Note: every value here is a machine-learned estimate of the named method's result; none was calculated or measured. Some random noise has been added.

Q: What is the ML-predicted r²SCAN best-site segregation energy (interface minus semiconductor interior) for a substitutional Sb atom at the PtGe₂/Si (001) interface (remark: an idealized interface)? A: -0.8 eV.
Result for Ni on La's site next to Te on O's site in hexagonal La2O3 (P-3m1), ML-predicted HSE06 level, pairing energy (neutral pair from neutral constituents, positive = bound): about 2.20 eV.
Applied to the (As_O–P_Zn) defect complex in wurtzite zinc oxide, ML-predicted HSE06 gives the binding energy (positive if they attract) (between neutral defects) as 2.1 eV.
ML-predicted r²SCAN | a single Au interstitial at the SiGe (110) face beneath a layer of Li (remark: an idealized interface) | segregation energy (best interface site versus semiconductor bulk, negative values favour pile-up) | -2.85 eV
We consider the Hf-S pair (Hf_i–S_i) in cassiterite (stannic oxide), for which the ML-predicted HSE06 E_bind for neutral defects (positive = bound) is 2.30 eV.
Entry for the In/Ge (111) interface with substitutional Sb on the Ge site (remark: an idealized interface): ML-predicted r²SCAN segregation energy per atom (most stable interface position minus a position inside the semiconductor) = -1.2 eV.
Method: ML-predicted r²SCAN; property: interfacial segregation energy (energy at the preferred interface site, taking the semiconductor interior as zero); structure: P on a host lattice site at the interface between Zr₅Ge₃ and Si (110) (remark: an idealized interface); value: -1.6 eV.
Based on ML-predicted HSE06, the binding energy (positive if they attract) (between neutral defects) for a nearest-neighbor V_O–Mo_La pair in hexagonal La2O3 (#164) is estimated at 0.3 eV.
In ML-predicted HSE06, the sequential binding energy (energy with which the preformed neutral cluster holds one further neutral interstitial) associated with an interstitial vanadium atom attached to a vacant site bordered by two N in substitutional positions in Si is 2.30 eV.
In ML-predicted r²SCAN, the bulk-to-interface segregation energy associated with interstitial Co at the Ti/Si (110) interface (remark: an idealized interface) is -2.7 eV.
Note that the ML-predicted r²SCAN segregation energy (negative when the best interface site is more stable than a site inside the semiconductor) for the Ru interstitial in the interfacial region of LaSi/SiGe (001) (remark: an idealized interface) is -2.50 eV.
Turning to the S interstitial attached to the SV cluster in diamond cubic Si (Fd-3m) (remark: all defects neutral), the ML-predicted HSE06 interstitial-to-cluster binding energy amounts to 5.2 eV.
Note on one vanadium atom in an interstitial position at the interface of amorphous SiO₂ on Si (001) (remark: an idealized interface; a learned potential made the glass): interface segregation energy with ML-predicted r²SCAN is about 0.27 eV.
The predicted separation energy per unit area (after relaxation, impurity kept on the side that minimizes the energy) for the W (110)/Pd₂Si (101̄1) junction incorporating an amount of S equivalent to 0.17 ML (remark: not checked against measurements), using ML-predicted r²SCAN, is 2.1 J m⁻².
ML-predicted HSE06 complex binding energy (neutral defects, energy released on pairing) for the Zn interstitial paired with the vanadium interstitial in ceria (CeO₂) (Fm3̄m, #225): about 1.2 eV.
If ML-predicted HSE06 is used for 1L MoS₂ containing an adsorbed Ti atom and Pd substituting for Mo as nearest neighbours, the resulting binding energy (energy released when two neutral defects form a neutral pair) is 4.91 eV.
In the ML-predicted HSE06 description of P on N's site next to interstitial Sc in h-BN (P63/mmc), the binding energy for neutral defects (isolated defects minus complex) is about 1.41 eV.
At the ML-predicted r2SCAN+rVV10 level, the impurity-modified work of separation for the Li (110)/TaN-terminated Ta₂N (1̄21̄1) stack with C at a dose of 1.4e15 cm^-2 between the layers (remark: this method has passed no lab check, and failed one on pairs that react) is 2.5 J m⁻².
